# Estimates from a network trained on simulations for real and hypothetical materials (not first-principles results)

When the junction between PbSn0.25Zr0.75O3 and KNb0.75Ta0.25O3 on PrScO3(001) is calculated with an ML model of a dielectric-dependent hybrid+SOC (remark: this method failed a lab check), the band offset VBM(first layer) − VBM(second layer) is 0.65 eV.
When As4Te3S3 (P-62m, no. 189) is calculated with ML-HSE06 with spin-orbit coupling, the predicted E_gap is 0.42 eV.
When CsCa7Si3O12Cl3 (P31c, no. 159) is calculated with ML-DFT (r2SCAN), the electron effective mass is 0.52 m_0.
When the Al(100)–ML α-In2Se3 (octahedral In down) interface is calculated with ML-r2SCAN+rVV10, the W_ad (unrelaxed) is 4.03 J/m^2.
We ran ML-HSE06+SOC on Si0.1875Ge0.8125/Si0.09375Ge0.90625 on GaAs(110) (remark: this method failed a lab check) and found that its band offset VBM(first layer) − VBM(second layer) is -0.07 eV.
We ran ML-hybrid DFT (HSE06) on C26H39Cl2N2O4Y (C2) and found that its predicted E_gap is 4.92 eV.
When crystalline GaZrN2 on top of a-HfO2, interfacial oxygen 7 nm⁻² is calculated with ML-DFT (r2SCAN) (remark: a learned potential made the glass; this method failed a lab check), the effective metal work function is 4.76 eV.
We ran ML-DFT (r2SCAN) on Eu2Zr3As6C3O30 (P-421c, no. 114) and found that its electron effective mass is 34 m_0.
When PtGeS (P213) is calculated with ML-HSE06, on the structure from r2SCAN+rVV10, the high-frequency dielectric constant (HSE06) is 15.8.
When Ni13Zn3 (I4/mmm) is calculated with ML-DFT (r2SCAN), the G is 87 GPa.
We ran ML-DFT (r2SCAN) on a-Hf0.82Ge0.18O1.48N0.35 (remark: a learned potential made the glass) and found that its DC dielectric constant is 18.9.
When LuTiSi (P4/nmm, no. 129) is calculated with ML-DFT (r2SCAN), the predicted E_gap is 0.00 eV.
We ran ML-DFT (r2SCAN) on Rb2TbGaSi4O12 (C2/c, no. 15) and found that its high-frequency dielectric constant is 2.66.
When the AlN(10-10)/PtZn interface is calculated with ML-r2SCAN with HSE06 band edges (remark: this method failed a lab check), the Schottky barrier Φ_n is 3.23 eV.
When the O-terminated diamond(110)/YSi interface is calculated with ML-r2SCAN with HSE06 band edges (remark: this method failed a lab check), the Schottky barrier Φ_n is 2.62 eV.
When Pd5PtIn6 (Cmmm, no. 65) is calculated with ML-DFT (r2SCAN), the E_form is -0.56 eV/atom.
When the BP(001)/CoIn2 interface is calculated with ML-DFT (r2SCAN), the areal energy density of the interface is 1.01 J/m^2.
When CsBa(CO2)3 (R3) is calculated with ML-DFT (r2SCAN), the high-frequency dielectric constant is 2.47.
We ran ML-r2SCAN+rVV10 with HSE06 band edges on monolayer BiOCl on Sn(101) (remark: this method failed a lab check) and found that its Schottky barrier Φ_n is -0.25 eV.
When Cu3Zn2Fe (P-3m1, no. 164) is calculated with ML-DFT (r2SCAN), the G is 42.2 GPa.
When the junction between Mg0.3125Zn0.6875S and In0.4375Al0.125Ga0.4375As on InP(001) is calculated with ML-HSE06+SOC (remark: this method failed a lab check), the band offset CBM(second layer) − CBM(first layer) is -0.56 eV.
We ran ML-DFT (r2SCAN) on amorphous Si59Mg41 oxynitride with 40% N (remark: a learned potential made the glass) and found that its E_form is -2.14 eV/atom.
When Zr3W on top of a-Al2O3, interfacial oxygen 4.5 nm⁻² is calculated with ML-DFT (r2SCAN) (remark: a learned potential made the glass; this method failed a lab check), the effective metal work function is 3.61 eV.
When SrPd3Pt2 (P6/mmm) is calculated with ML-DFT (r2SCAN), the predicted E_gap is 0.00 eV.
When Ba3MoN4 (C2/c, no. 15) is calculated with ML-DFT (r2SCAN), the directionally averaged lattice thermal conductivity κ_l at 300 K for a monoisotopic composition (Peierls–Boltzmann equation, r2SCAN) is 1.09 W/(m K).
When K3NaGe2C6O18 (P21/c) is calculated with ML-r2SCAN0, the high-frequency dielectric constant is 2.27.
When the (011) Ta7WSi16 surface (P222, no. 16) is calculated with ML-DFT (r2SCAN), the surface energy σ is 2.00 J/m^2.
We ran ML-DFT (r2SCAN) on Ra4Co3O10 (P21/c, no. 14) and found that its m_h is 11.2 m_0.
When TiSnO3 (R-3, no. 148) is calculated with ML-r2SCAN and r2SCAN+rVV10, the low-frequency dielectric constant is 21.8.
We ran ML-r2SCAN+rVV10 with HSE06 band edges on the Cr(110)–wurtzite-structured AlN(11−20) interface and found that its Schottky barrier Φ_n is 2.65 eV.
We ran ML-r2SCAN+rVV10 on Dy4N2Te3 (P21/c, no. 14) and found that its directionally averaged lattice thermal conductivity κ_l at 300 K for a monoisotopic composition (Peierls–Boltzmann equation, r2SCAN) is 1.87 W/(m K).
We ran ML-DFT (r2SCAN) on Y2MgAu2Ag (Ibam) and found that its free-carrier plasma frequency is 3.62 eV.